ML-r2SCAN with HSE06 band edges gives a $\mathrm{Cl_{O}}$ center in Ca$_4$SrO$_5$ in #12 (growth conditions giving the lowest defect formation energy) (remark: further charges may be stable) an energy of defect formation with the Fermi level at the gap centre of 0.46 eV.

ML-DFT-r2SCAN gives a-Fe$_{83}$Ba$_{17}$ (remark: a learned potential made the glass) a density ρ of 6.25 g cm⁻³.

ML-DFT-r2SCAN gives Mg and La on each other's sites in La21Mg40 in P31m (charge: 0) an antisite pair formation energy (nearby sites) of 0.30 eV.

ML-DFT-r2SCAN predicts that an YCB$_2$O$_6$(10$\bar{1}$4) slab in #148 has a valence band maximum below the vacuum level of 6.20 eV.

ML-DFT-r2SCAN predicts that an amorphous SiO$_2$/HfO$_2$ gate stack with 75% Mo–25% Ta oxide dipole layer (remark: a learned potential made the glass; this method failed a lab check; the HfO2 is largely crystalline) has a ΔVt of -0.265 V.

ML-DFT-r2SCAN gives Cs$_4$TeMo$_3$N$_{12}$O$_{44}$ in #121 (remark: without LO-TO splitting) a highest-frequency Γ mode without LO–TO splitting of 1556 1/cm.

ML-r2SCAN+rVV10 predicts that non-crystalline (Ga$_2$O$_3$)$_{0.316}$(HfO$_2$)$_{0.434}$(ZnO)$_{0.25}$ (remark: a learned potential made the glass) has a density ρ of 6.86 g cm⁻³.

ML-DFT-r2SCAN predicts that the B–Yb exchange defect in YbLaBN in #129 (charge: 0) has an antisite pair formation energy (nearby sites) of 5.37 eV.

ML-r2SCAN with HSE06 band edges predicts that Sb on Te's site in Y4TeWSe6O6 in P212121 (in the growth that favours it most) (remark: further charges may be stable) has an energy of defect formation with the Fermi level at the gap centre of 0.70 eV.

an ML model of a learned potential predicts that non-crystalline Si$_{13}$S$_{87}$ has a density ρ of 1.85 g cm⁻³.

ML-r2SCAN+rVV10 with HSE06 band edges gives the SiC(110) [F$\bar{4}$3m]/RbLaO$_2$(10$\bar{1}$4) [R$\bar{3}$m] heterojunction, lattice match 2 a valence band offset E$_v$(film) − E$_v$(substrate) of 0.70 eV.

ML-r2SCAN+rVV10 with HSE06 band edges predicts that ML MoSi$_2$N$_4$/Cr(100) (remark: this method failed a lab check) has an n-type Schottky barrier of -0.03 eV.

ML-r2SCAN+U predicts that Ru$_2$AlGaO$_6$ in #146 has a valence-band hole effective mass of 4.4 m0.

ML-DFT-r2SCAN gives CeCd3 in Fm-3m a plasma frequency ω$_p$ of 4.38 eV.

ML-DFT-r2SCAN predicts that Ge5Al3 in Pmmm has a predicted E$_g$ of 0.00 eV.

ML-r2SCAN and r2SCAN+rVV10 predicts that Tl2S3 in C2/c has a low-frequency dielectric constant of 36.5.

ML-r2SCAN with HSE06's shift gives non-crystalline Ge$_{26}$As$_{27}$Te$_{47}$ (remark: a learned potential made the glass; this method failed a lab check) a predicted Tauc-plot optical bandgap of 0.60 eV.

ML-DFT-r2SCAN gives Sc2InN in P63/mmc a plasma frequency ω$_p$ of 4.26 eV.

ML-DFT-r2SCAN predicts that InZn$_2$AgTe$_4$ in #121 has a r2SCAN high-frequency relative permittivity of 8.7.

ML-DFT-r2SCAN gives Zr$_8$GeSi$_7$ in #6 a modulus of rigidity of 96 GPa.

ML-r2SCAN+rVV10 gives a W$_2$Al$_3$Bi$_3$Se$_{13}$(0001) slab in #149 a valence band maximum below the vacuum level of 4.95 eV.

ML-DFT-r2SCAN predicts that a BiSr$_3$N$_3$(001) slab in #4 has a γ$_{surf}$ of 0.53 J m-2.

ML-DFT-r2SCAN gives a Ga$_3$CuO$_6$(12$\bar{3}$2) slab in #146 a valence band maximum below the vacuum level of 6.81 eV.

ML-DFT-r2SCAN predicts that Y2Co2Ga2B in C2/m has a B$_0$ of 98 GPa.